BiYO3 in R3c, temperature: 300 by ML-r²SCAN -> mean lattice thermal conductivity with one isotope of each element at 300 K by the Boltzmann equation in r2SCAN 3.4 W/(m K)
Mg2Se3O8 in Cm by ML-r²SCAN -> mean lattice thermal conductivity with one isotope of each element at 300 K by the Boltzmann equation in r2SCAN 2.56 W/(m K)
SnFeSbO6 in Pc by ML-r²SCAN -> mean lattice thermal conductivity with one isotope of each element at 300 K by the Boltzmann equation in r2SCAN 17.9 W/(m K)
AuSbO2 in R-3m, temperature: 300 by ML-r²SCAN -> mean lattice thermal conductivity with one isotope of each element at 300 K by the Boltzmann equation in r2SCAN 12.0 W/(m K)
Sn3As4 in Pnma, temperature: 300 by ML-r²SCAN -> mean lattice thermal conductivity with one isotope of each element at 300 K by the Boltzmann equation in r2SCAN 6.3 W/(m K)
GdY3Si4Sn4Te12 in P-1 by ML-r2SCAN+rVV10 -> mean lattice thermal conductivity with one isotope of each element at 300 K by the Boltzmann equation in r2SCAN 0.68 W/(m K)
RuTeSe in Pca21 by ML-r2SCAN+rVV10 -> mean lattice thermal conductivity with one isotope of each element at 300 K by the Boltzmann equation in r2SCAN 18.1 W/(m K)
GaLiTeS in I212121 by ML-r2SCAN+rVV10 -> mean lattice thermal conductivity with one isotope of each element at 300 K by the Boltzmann equation in r2SCAN 5.8 W/(m K)
Sn2MgCdCu4S8 in P-42m, T = 300 K by ML-r²SCAN -> isotopically pure lattice thermal conductivity 5.3 W/(m K)
ThPN3 in Cmcm by ML-r2SCAN+rVV10 -> mean lattice thermal conductivity with one isotope of each element at 300 K by the Boltzmann equation in r2SCAN 11.4 W/(m K)
Sr3Te2S in I4/mmm, T = 300 K by ML-r2SCAN+rVV10 -> isotopically pure lattice thermal conductivity 4.0 W/(m K)
PtCrPO6 in C2/c, T = 300 K by ML-r2SCAN+U -> isotopically pure lattice thermal conductivity 24.2 W/(m K)
In2Tl2TeSe3 in C222, T = 300 K by ML-r²SCAN -> isotopically pure lattice thermal conductivity 0.40 W/(m K)
PdCrY12SrO20 in P3121, T = 300 K by ML-r²SCAN -> isotopically pure lattice thermal conductivity 2.73 W/(m K)
ZrZn2GeN4 in Cc, T = 300 K by ML-r²SCAN -> isotopically pure lattice thermal conductivity 18.7 W/(m K)
HfTeO5 in P-1 by ML-r²SCAN -> mean lattice thermal conductivity with one isotope of each element at 300 K by the Boltzmann equation in r2SCAN 12.0 W/(m K)
La2ScAlS6 in P-1, at 300 K by ML-r2SCAN+rVV10 -> isotopically pure lattice thermal conductivity 1.87 W/(m K)
FeSr4AsO8 in Cmmm, T = 300 K by ML-r2SCAN+U -> isotopically pure lattice thermal conductivity 4.4 W/(m K)
Ag3TaO4 in P4122, temperature: 300 by ML-r²SCAN -> mean lattice thermal conductivity with one isotope of each element at 300 K by the Boltzmann equation in r2SCAN 1.21 W/(m K)
KSrAsO4·8H2O in I41md, temperature: 300 by ML-r²SCAN -> mean lattice thermal conductivity with one isotope of each element at 300 K by the Boltzmann equation in r2SCAN 1.48 W/(m K)
CdCu2GeS4 in I-42m, temperature: 300 by ML-r2SCAN+rVV10 -> mean lattice thermal conductivity with one isotope of each element at 300 K by the Boltzmann equation in r2SCAN 5.1 W/(m K)
AgVO2(OH)2 in C2/c, at 300 K by ML-r²SCAN -> isotopically pure lattice thermal conductivity 1.50 W/(m K)
Ba2FeAs2O8 in P-1, T = 300 K by ML-r2SCAN+U -> isotopically pure lattice thermal conductivity 1.71 W/(m K)
ordered Ge0.75Si0.25Te2 in C2/m, temperature: 300 by ML-r2SCAN+rVV10 -> mean lattice thermal conductivity with one isotope of each element at 300 K by the Boltzmann equation in r2SCAN 1.24 W/(m K)